Surrogate-model predictions

According to ML-r2SCAN+rVV10, Pm-3m CuAu3(111) on Fm-3m Al(111) has a work of separation (WoS) of 2.87 J m⁻².

At the ML-r2SCAN+rVV10 level, a ThP(100) [Fm-3m]/Li(111) [Im-3m] stack shows a work of separation (WoS) of 1.14 J m⁻².

At the ML-r2SCAN+rVV10 level, a PtAl(110) [P2<sub>1</sub>3]/Al<sub>2</sub>O<sub>3</sub>(01-12) [R-3c] stack (remark: this method failed a lab check: work of separation) shows a work of separation (WoS) of 1.85 J m⁻².

At the ML-r2SCAN+rVV10 level, a NbTe<sub>4</sub>(110) [P4/mcc]/InI(001) [Cmcm] stack (remark: this method failed a lab check: work of separation) shows a work of separation (WoS) of 0.25 J m⁻².

According to ML-r2SCAN+rVV10, a BaZrO<sub>3</sub>(110) [Pm-3m]/ZnTiO<sub>3</sub>(10-14) [R-3] stack has a work of separation (WoS) of 1.41 J m⁻².

According to ML-r2SCAN+rVV10, a PtSe<sub>2</sub>(0001) [P-3m1]/In<sub>2</sub>Ge<sub>2</sub>O<sub>7</sub>(010) [C2/m] stack (remark: this method failed a lab check: work of separation) has a work of separation (WoS) of 0.49 J m⁻².

At the ML-r2SCAN+rVV10 level, P6/mmm LaCu2(10-10) on Fm-3m SrF2(110) (remark: this method failed a lab check: work of separation) shows a work of separation (WoS) of 0.99 J m⁻².

At the ML-r2SCAN+rVV10 level, a Ti<sub>3</sub>AlC(110) [Pm-3m]/ScAl<sub>3</sub>(100) [Pm-3m] stack shows a work of separation (WoS) of 3.37 J m⁻².

According to ML-r2SCAN+rVV10, a Li(100) [Im-3m]/MoP(10-10) [P-6m2] stack has a work of separation (WoS) of 2.4 J m⁻².

According to ML-r2SCAN+rVV10, a Pt<sub>2</sub>Si(112) [I4/mmm]/Ag<sub>2</sub>SO<sub>4</sub>(011) [Fddd] stack (remark: this method failed a lab check: work of separation) has a work of separation (WoS) of 1.3 J m⁻².

At the ML-r2SCAN+rVV10 level, Pm-3m YbIn(111) on Im-3m K(110) shows a work of separation (WoS) of 1.01 J m⁻².

At the ML-r2SCAN+rVV10 level, a MoTe<sub>2</sub>(001) [P2<sub>1</sub>/m]/ErMg(110) [Pm-3m] stack shows a work of separation (WoS) of 1.67 J m⁻².

At the ML-r2SCAN+rVV10 level, a ThRh<sub>3</sub>(100) [Pm-3m]/Al(100) [Fm-3m] stack shows a work of separation (WoS) of 6.45 J m⁻².

At the ML-r2SCAN+rVV10 level, Cu(001) on TiSi2(111) (C49 structure) (remark: this method has passed no lab check, and failed one on pairs that react) shows an interfacial cleavage energy of 2.88 J m⁻².

According to ML-r2SCAN+rVV10, a TbHg(111) [Pm-3m]/CaAl<sub>4</sub>O<sub>7</sub>(100) [C2/c] stack (remark: this method failed a lab check: work of separation) has a work of separation (WoS) of 1.76 J m⁻².

At the ML-r2SCAN+rVV10 level, Ta(110) on CaMoO4(112) (scheelite structure) (remark: this method failed a lab check: a work of adhesion's change between two substrates) shows an interfacial cleavage energy of 2.14 J m⁻².